# Output of a DFT surrogate for known or invented materials

With ML-r2SCAN+rVV10, we obtain for melt-quenched amorphous In₇Se₈₁Te₁₂ (remark: a learned potential made the glass) a formation energy of 0.0 eV per atom.

With ML-r2SCAN+rVV10 with HSE06 band edges, we obtain for a cubic thorium mononitride (110)/tetragonal CaGeN₂ (001) Schottky contact (remark: this method failed a lab check) a Schottky barrier to the conduction band of 1.9 eV.

With ML-r2SCAN with HSE06's shift, we obtain for amorphous As6Sb6Ta78Se10 (remark: a learned potential made the glass; this method failed a lab check) an estimated E_g (Tauc) of 2.7 eV.

Calculations on ZnAl₂SiP₄ [I4̄2m] with ML-r²SCAN yield a B_0 of 93 GPa.

Calculations on NaAsTeS₅ [R3̄m] with ML-r²SCAN yield an enthalpy of formation of -0.2 eV per atom.

With ML-r2SCAN+rVV10, we obtain for bilayer Pt2CuS4 (remark: this method failed a lab check) an interlayer separation energy of 0.47 J/m2.

With ML-r2SCAN with HSE06's shift, we obtain for melt-quenched amorphous Ga₂₇Ge₇Se₃₂Te₃₄ (remark: a learned potential made the glass; this method failed a lab check) an estimated E_g (Tauc) of 1.0 eV.

Calculations on melt-quenched amorphous Si₀.₅₈K₀.₂₈P₀.₀₉Na₀.₀₅O₁.₅₅ with ML-r2SCAN+rVV10 (remark: a learned potential made the glass) yield a density ρ of 2.3 g cm⁻³.

With ML-r²SCAN, we obtain for La₂MgAlSi₅Os₃Pd₄ [R3̄m] a plasma energy of 3.6 eV.

Calculations on PbHfO3/Ba0.5Pb0.5SnO3 on SrTiO3(001) with an ML model of a dielectric-dependent hybrid + SOC (remark: this method failed a lab check) yield a valence band offset of PbHfO₃ with respect to Ba₀.₅Pb₀.₅SnO₃ of 0.8 eV.

Calculations on Sc₃Co₇Al₂ [Pma2] with ML-r²SCAN yield a B_0 of 132 GPa.

Calculations on Ti2VAl [P42/mmc] with ML-r²SCAN yield an enthalpy of formation of -0.2 eV per atom.

Calculations on the (40-3) surface of Pb2BrCl3 [C2/m] with ML-r2SCAN+rVV10 yield a surface energy per unit area of 0.2 J/m2.

Calculations on the neutral N vacancy (V_N) in Hf₄MgN₅ [C2/m] (N-rich) with ML-r²SCAN yield a defect formation energy of 4.0 eV.

Calculations on monolayer HfS2 on Hf(0001) with ML-r2SCAN+rVV10 yield an unrelaxed W_sep of 2.7 J/m2.

With ML-r²SCAN, we obtain for O-doped Pd at 800 K a grain-boundary segregation free energy ΔG_seg of -0.5 eV.